A fitted model's guesses for materials that may not exist (not first-principles results).

[ML-r2SCAN+rVV10] MgBeTe2 (space group Pmn21), temperature: 300 K: v_median of heat-carrying phonons = 1.99 km/s
[ML-DFT-r2SCAN] La3AsO7 (space group P-1), at 300 K: v_median of heat-carrying phonons = 2.86 km/s
[ML-DFT-r2SCAN] TiTa(AsO4)3 (space group R3c), temperature: 300 K: v_median of heat-carrying phonons = 2.19 km/s
[ML-r2SCAN+rVV10] ordered As2Te1.5Se1.5 (space group Cm), temperature: 300 K: v_median of heat-carrying phonons = 1.72 km/s
[ML-r2SCAN+U] ZnCoCrO4 (space group P4122), temperature: 300 K: v_median of heat-carrying phonons = 3.87 km/s
[ML-r2SCAN+U] Sr4CoNbO8 (space group Cmmm), temperature: 300 K: v_median of heat-carrying phonons = 3.48 km/s
[ML-r2SCAN+U] Ga2CrVO6 (space group R3), at 300 K: v_median of heat-carrying phonons = 3.89 km/s
[ML-r2SCAN+rVV10] Na2S2 (space group P63/mmc), temperature: 300 K: v_median of heat-carrying phonons = 2.61 km/s
[ML-r2SCAN+rVV10] K8SnSb4 (space group Fd-3m), at 300 K: v_median of heat-carrying phonons = 1.60 km/s
[ML-DFT-r2SCAN] La6Ga5IO16 (space group I-4), temperature: 300 K: v_median of heat-carrying phonons = 2.60 km/s
[ML-r2SCAN+rVV10] Ba24Bi7SbBr24O24 (space group P2/c), at 300 K: v_median of heat-carrying phonons = 1.42 km/s
[ML-r2SCAN+rVV10] SrIn4Se6S (space group C2), temperature: 300 K: v_median of heat-carrying phonons = 1.30 km/s
[ML-r2SCAN+rVV10] In4S3 (space group Pnnm), at 300 K: v_median of heat-carrying phonons = 1.49 km/s
[ML-DFT-r2SCAN] PbNd2CdSe5 (space group I4/mcm), temperature: 300 K: v_median of heat-carrying phonons = 1.53 km/s
[ML-r2SCAN+rVV10] RbAlTe2 (space group R-3m), at 300 K: v_median of heat-carrying phonons = 1.73 km/s
[ML-DFT-r2SCAN] Lu2NbAsO8 (space group P-1), temperature: 300 K: v_median of heat-carrying phonons = 2.82 km/s